Estimated by a model fitted to DFT

When P63/mmc Mg(10-10) on Fd-3m YRh2(111) is calculated with estimated r2SCAN+rVV10, the work of interfacial separation is 2.55 J/m².
When the hexagonal NbN(10-12)/Au(100) interface is calculated with estimated r2SCAN+rVV10, the work of interfacial separation is 3.83 J/m².
When Ccce AuSn4(010) on R-3m Ba2PCl(10-14) is calculated with estimated r2SCAN+rVV10 (remark: this method failed a lab check: work of separation), the work of interfacial separation is 0.93 J/m².
When the SrPd₅(10-10)/ZnSnAs₂(110) interface is calculated with estimated r2SCAN+rVV10 (remark: this method failed a lab check: work of separation), the work of interfacial separation is 2.68 J/m².
We ran estimated r2SCAN+rVV10 on the Mn₅Ge₃(10-10)/AlB2-type YSi₂(10-10) interface and found that its work of interfacial separation is 2.12 J/m².
When Ni(001) on CaWO4(112) (scheelite structure) is calculated with estimated r2SCAN+rVV10 (remark: this method failed a lab check: a work of adhesion's change between two substrates), the work of separation (WoS) is 1.11 J/m².
We ran estimated r2SCAN+rVV10 on the Pd₃Sn(110)/MgPd(110) interface and found that its work of interfacial separation is 2.88 J/m².
We ran estimated r2SCAN+rVV10 on the In(101)/TlAgTe(001) interface (remark: this method failed a lab check: work of separation) and found that its work of interfacial separation is 0.79 J/m².
When the CaZnF₄(101)/AlInN₂(100) [wurtzite (11-20)] interface is calculated with estimated r2SCAN+rVV10, the work of interfacial separation is 1.98 J/m².
We ran estimated r2SCAN+rVV10 on Ibam V6Si5(110) on R3c LiTaO3(11-20) (remark: this method failed a lab check: work of separation) and found that its work of interfacial separation is 1.78 J/m².
We ran estimated r2SCAN+rVV10 on the Ag(111)/Pm(0001) interface and found that its work of interfacial separation is 2.34 J/m².
We ran estimated r2SCAN+rVV10 on the ZrNi₃(0001)/BeO(0001)A interface (remark: this method failed a lab check: work of separation) and found that its work of interfacial separation is 1.88 J/m².
When the N-terminated TaN(0001) (tungsten carbide type)–Pt(001) interface is calculated with estimated r2SCAN+rVV10 (remark: this method has passed no lab check, and failed one on pairs that react), the work of separation (WoS) is 2.77 J/m².
When P-421c Pd4Se(001) on Im-3m Cr(100) is calculated with estimated r2SCAN+rVV10, the work of interfacial separation is 3.93 J/m².
We ran estimated r2SCAN+rVV10 on the ZnF₂(100)/hexagonal Si₃N₄(11-20) interface and found that its work of interfacial separation is 1.83 J/m².
We ran estimated r2SCAN+rVV10 on I41/a BaMoO4(101) on Fdd2 Sr3P4(010) and found that its work of interfacial separation is 1.02 J/m².
We ran estimated r2SCAN+rVV10 on the Ag(111)/Sr₄As₂O(001) interface (remark: this method failed a lab check: work of separation) and found that its work of interfacial separation is 1.01 J/m².
We ran estimated r2SCAN+rVV10 on the thortveitite-structured Y₂Si₂O₇(110)–Ir(111) interface (remark: this method failed a lab check: a work of adhesion's change between two substrates) and found that its work of separation (WoS) is 1.09 J/m².
We ran estimated r2SCAN+rVV10 on the tetragonal YSi₂(001)/LaCd(110) interface and found that its work of interfacial separation is 2.17 J/m².
We ran estimated r2SCAN+rVV10 on P6/mmm FeSn(20-21) on Fm-3m Co(111) and found that its work of interfacial separation is 3.06 J/m².
We ran estimated r2SCAN+rVV10 on the PdHg(110)/BaMg₂P₂(0001) interface (remark: this method failed a lab check: work of separation) and found that its work of interfacial separation is 1.24 J/m².
We ran estimated r2SCAN+rVV10 on the Hf₂Ge(101)/V(111) interface and found that its work of interfacial separation is 3.95 J/m².
When the hexagonal C(0001)/ScSi(111) interface is calculated with estimated r2SCAN+rVV10, the work of interfacial separation is 0.29 J/m².
When the Yb(100)/Si(100) interface is calculated with estimated r2SCAN+rVV10 (remark: this method failed a lab check: work of separation), the work of interfacial separation is 3.44 J/m².